# Machine-learning estimates for possibly hypothetical materials (not simulated directly)

crystal, theory, remark, ΔVth [V]
"SiO2/HfO2 (amorphous, oxide dipole layer with Yb/Ce = 75/25)", ML-r2SCAN, a learned potential made the glass; this method failed a lab check; the HfO2 is largely crystalline, -0.298
"SiO2/HfO2 (amorphous, oxide dipole layer with Nb/Tl = 75/25)", ML-r2SCAN, a learned potential made the glass; this method failed a lab check; the HfO2 is largely crystalline, -0.426
amorphous SiO2/HfO2 with an oxide layer of 75% Sc and 25% Lu, ML-r2SCAN, a learned potential made the glass; this method failed a lab check; the HfO2 is largely crystalline, -0.145
amorphous SiO2/HfO2 with an oxide layer of 50% Be and 50% Pa, ML-r2SCAN, a learned potential made the glass; this method failed a lab check; the HfO2 is largely crystalline, -0.064
"SiO2/HfO2 (amorphous, oxide dipole layer with Sr/Ce = 75/25)", ML-r2SCAN, a learned potential made the glass; this method failed a lab check; the HfO2 is largely crystalline, -0.912
"SiO2/HfO2 (amorphous, oxide dipole layer with La/Sc = 50/50)", ML-r2SCAN, a learned potential made the glass; this method failed a lab check; the HfO2 is largely crystalline, -0.418
"SiO2/HfO2 (amorphous, oxide dipole layer with B/Dy = 75/25)", ML-r2SCAN, a learned potential made the glass; this method failed a lab check; the HfO2 is largely crystalline, -0.230
a-SiO2/a-HfO2 interface with AuO_x interlayer (Au dose 10.9×10¹⁴ cm⁻²), ML-r2SCAN, a learned potential made the glass; this method failed a lab check; the HfO2 is largely crystalline, -0.607
"SiO2/HfO2 (amorphous, oxide dipole layer with Rb/La = 50/50)", ML-r2SCAN, a learned potential made the glass; this method failed a lab check; the HfO2 is largely crystalline, -1.376
"SiO2/HfO2 (amorphous, oxide dipole layer with Y/V = 75/25)", ML-r2SCAN, a learned potential made the glass; this method failed a lab check; the HfO2 is largely crystalline, -0.314
"SiO2/HfO2 (amorphous, oxide dipole layer with Pb/Zr = 50/50)", ML-r2SCAN, a learned potential made the glass; this method failed a lab check; the HfO2 is largely crystalline, -0.528
"SiO2/HfO2 (amorphous, oxide dipole layer with Dy/Ti = 75/25)", ML-r2SCAN, a learned potential made the glass; this method failed a lab check; the HfO2 is largely crystalline, -0.279
"SiO2/HfO2 (amorphous, oxide dipole layer with Po/Th = 50/50)", ML-r2SCAN, a learned potential made the glass; this method failed a lab check; the HfO2 is largely crystalline, -0.785
"SiO2/HfO2 (amorphous, oxide dipole layer with Gd/Ag = 75/25)", ML-r2SCAN, a learned potential made the glass; this method failed a lab check; the HfO2 is largely crystalline, -0.717
"SiO2/HfO2 (amorphous, oxide dipole layer with B/Nb = 50/50)", ML-r2SCAN, a learned potential made the glass; this method failed a lab check; the HfO2 is largely crystalline, -0.192